Q: What does ML-HSE06 give for Ca₂InOsO₆ [P2₁/c]?
A: The high-frequency relative permittivity is 4.68.

Task: estimate the ML-r²SCAN+U and HSE06 result for Y₈Lu₄MnRh₃O₂₈ [Imma].
Answer: high-frequency relative permittivity 5.53

Task: estimate the ML-r²SCAN and r²SCAN+rVV10 result for Ag₃SbSe₂S₂ [C2].
Answer: high-frequency relative permittivity 9.6

Q: What does ML-r²SCAN+rVV10 and HSE06 give for ordered Cs₀.₇₅K₀.₂₅MnSb [P1̄]?
A: The high-frequency relative permittivity is 6.91.

Task: estimate the ML-HSE06 result for Zn3(BO3)2 [Pnnm].
Answer: high-frequency relative permittivity 3.25

Q: What does ML-HSE06 give for ordered TiZn₀.₅Cd₀.₅O₃ [R3̄]?
A: The high-frequency relative permittivity is 4.66.

Task: estimate the ML-r2SCAN result for NaBiSe2 [C2/c].
Answer: r2SCAN electronic dielectric constant 11.1

Q: What does ML-r2SCAN give for ordered Mg₀.₂₅Cd₀.₂₅Zn₀.₅Te [I4̄]?
A: The r2SCAN electronic dielectric constant is 6.89.

Q: What does ML-HSE06 give for Sr₃PN [Imma]?
A: The high-frequency relative permittivity is 6.56.

Task: estimate the ML-PBEsol+U result for Lu2SnS5 [Imm2].
Answer: high-frequency relative permittivity 5.87

Task: estimate the ML-HSEsol result for NiZrO₃ [Cmcm].
Answer: high-frequency relative permittivity 4.86

Task: estimate the ML-r2SCAN result for Ca₆SeTe₅ [P31m].
Answer: r2SCAN electronic dielectric constant 5.34

Task: estimate the ML-PBE0 result for Sr₃Zr₂O₇ [Ccce].
Answer: high-frequency relative permittivity 3.75

Task: estimate the ML-HSE06 result for Sc2InF9 [P-1].
Answer: high-frequency relative permittivity 2.03

Q: What does ML-r2SCAN give for GaSn₂GePSe₈ [Pnma]?
A: The r2SCAN electronic dielectric constant is 8.9.

Q: What does ML-r²SCAN and r²SCAN+rVV10 give for ordered SnTe₀.₇₅S₀.₂₅ [Pm]?
A: The high-frequency relative permittivity is 20.9.

Q: What does ML-HSE06 give for Ba₆Ca₇F₂₆ [C2/m]?
A: The high-frequency relative permittivity is 2.19.

Q: What does ML-r2SCAN give for Ba8Be8Te7Se7S2 [P2/m]?
A: The r2SCAN electronic dielectric constant is 5.61.

Task: estimate the ML-r2SCAN result for Li3CaSbO5 [P-1].
Answer: r2SCAN electronic dielectric constant 3.25

Task: estimate the ML-HSE06 result for WN₂ (tungsten dinitride) [P6̄m2].
Answer: high-frequency relative permittivity 11.8

Q: What does ML-HSE06 give for CaTa₈O₁₈F₆ [Pmmm]?
A: The high-frequency relative permittivity is 3.97.

Task: estimate the ML-PBEsol+U result for MgSnF₆ (magnesium hexafluorostannate) [R3̄].
Answer: high-frequency relative permittivity 2.05

Task: estimate the ML-r2SCAN result for B2S3 [Cc].
Answer: high-frequency relative permittivity 6.42

Task: estimate the ML-r2SCAN result for Ag₄WO₅ [P1̄].
Answer: r2SCAN electronic dielectric constant 6.28

Task: estimate the ML-r2SCAN result for Bi₂Ga₄O₈(O₂) [P2₁/c].
Answer: r2SCAN electronic dielectric constant 5.46

Task: estimate the ML-HSE06 result for LiBaIrF₆ [P2₁/c].
Answer: high-frequency relative permittivity 2.39

Task: estimate the ML-r2SCAN result for BaZr2Cu10GeTe12 [P3121].
Answer: r2SCAN electronic dielectric constant 12.1

Task: estimate the ML-HSE06 result for NaCa(NH2)3 [P21/c].
Answer: high-frequency relative permittivity 2.60

Q: What does ML-r2SCAN give for GaSnF₄ [P2₁3]?
A: The r2SCAN electronic dielectric constant is 3.06.

Q: What does ML-HSE06 give for FeOF (iron oxyfluoride) [P4/nmm]?
A: The high-frequency relative permittivity is 4.00.

Q: What does ML-r2SCAN give for Fe₁₇O₂₁N₃ [P1]?
A: The high-frequency relative permittivity is 6.84.

Q: What does ML-HSE06 give for AuSc₇B₂₄O₄₈ [C2]?
A: The high-frequency relative permittivity is 2.82.